None of the values below was calculated or measured; each is a machine-learned estimate of what the named method would yield. Some random noise has been added.

Estimated binding energy for orthorhombic Si2N2O with an empty N lattice site sitting right next to a single Sb atom replacing Si (remark: all defects neutral) (estimated HSE06): 6.46 eV.
[estimated HSE06] The binding energy for the nearest-neighbour pair of an interstitial Sc atom and interstitial Zn in anatase TiO2 (remark: all defects neutral) is about -0.60 eV.
System: zircon, ZrSiO4 containing a vacancy left by a missing O atom and Li at a site normally held by Si as nearest neighbours; functional: estimated HSE06; neutral-pair binding energy: 8.2 eV.
Property: binding energy (energy released when two neutral defects form a neutral pair); system: Mg at a site normally held by Ge next to an empty Ge lattice site in rutile GeO2; estimated HSE06 value: -0.77 eV.
When one Ge atom in place of a host Zn atom and an interstitial C atom side by side in ZnTe is treated with estimated HSE06, the binding energy (drop in energy from two distant neutral defects to one neutral pair) is 2.3 eV.
In this work, the defect-pair binding energy for the nearest-neighbour configuration of a single In vacancy and the Co_i defect in crystalline InGaZnO4, with Ga and Zn ordered in rows (remark: all defects neutral) at the estimated HSE06 level is 7.27 eV.
In this work, the defect-pair binding energy (all species neutral, positive for attraction) for one Cu atom in an interstitial position immediately neighbouring C at a site normally held by P in InP (F-43m) at the estimated HSE06 level is about 1.3 eV.
For the V_Se defect adjacent to the H-on-Se substitution in ZnSe, the binding energy (energy released when two neutral defects form a neutral pair) at the estimated HSE06 level of theory is 1.8 eV.
Based on estimated HSE06, the pair binding energy for a single Ta atom replacing Te next to the Sc_Te substitutional defect in monolayer MoTe2 (remark: all defects neutral) is estimated at 1.1 eV.
In this work, the pair binding energy (neutral charge states, negative if unbound) for a defect pair in SrTiO3 (I4/mcm) with the F interstitial next to a single Au interstitial at the estimated HSE06 level is 1.22 eV.
What does estimated HSE06 give for the binding energy of a pair of adjacent defects in fluorite CeO2 comprising the Hf_i defect and Co at an interstitial site (remark: all defects neutral)? 0.4 eV.
What does estimated HSE06 give for the defect-pair binding energy of Sb on the P sublattice next to one N atom in place of a host P atom in GaP (F-43m) (remark: all defects neutral)? 0.71 eV.
